Au9Pt2Ag3Ti6Er4 [P-62m] was studied in ML-DFT-r2SCAN, where its density of states at the Fermi level with spin-orbit coupling equals 0.644 per eV per atom.
Within ML-DFT-r2SCAN, Mn4H5 (manganese hydride) [I4/mmm] is found to have a density of states at the Fermi level with spin-orbit coupling of 0.287 per eV per atom.